These calculated values have been blurred a little, so none is exact.

Approximate HSE06 with spin–orbit coupling | the In-doped a-Mo0.33Si0.67/Si contact (sample 3, dopant on Si site 1 in the film, coordination 2 Mo + 2 Si) | shift of the electron barrier | -0.16 eV
We consider substitutional Se_Si on the film side of the a-Ti0.50(Si,Ge)0.50/Si0.5Ge0.5 interface (wide sample 9, site 20, coordination: 6 Ti + 1 Si), for which the approximate r²SCAN (VASP, relaxed) shift of the electron barrier is -0.08 eV.
Estimated shift of the electron barrier for substitutional S on Si site 2, coordinated by 5 Ti and 1 Si, on the film side of the interface between Si and amorphous Ti0.50Si0.50 (wide sample 8) (approximate r²SCAN (VASP, relaxed, k points: 3)): about 0.08 eV.
Modelling the aluminum dopant replacing germanium at site 3 of atomic plane 5 (coordinated by 3 Ge and 1 Si) at the interface between Si0.5Ge0.5 and amorphous Ti0.50(Si,Ge)0.50, sample 9 with approximate r²SCAN (VASP, relaxed), one finds that the shift of the electron barrier is about 1.1 eV.
The approximate r²SCAN (VASP, unrelaxed, k points: 4) shift of the electron barrier for Se for Si in plane 5 (site 2, with 1 Ge and 3 Si as neighbours) at a contact of amorphous Ti0.50(Si,Ge)0.50 on Si0.5Ge0.5, sample 13 is -0.66 eV.
The shift of the electron barrier obtained with approximate r²SCAN (VASP, unrelaxed, k points: 2) for B in a void on the film side of the a-Ti0.50Ge0.50/Ge interface (sample 2, site 1, coordinated by 3 Ti and 5 Ge) is -0.1 eV.
Going by approximate HSE06 with spin–orbit coupling, the shift of the electron barrier for B substituting for Si in atomic layer 1 of the interface between amorphous Co0.50Si0.50 and Si (site 1, coordinated by 3 Co and 2 Si, sample 1) should be 0.0 eV.
Density functional theory with approximate r²SCAN (VASP, relaxed, datasets: semicore, force limit: 0.015) puts the shift of the electron barrier for Ga replacing Si in the amorphous layer at the Pt0.50Si0.50/Si interface (site 10, 5-fold Pt coordination, sample 3) at 0.08 eV.
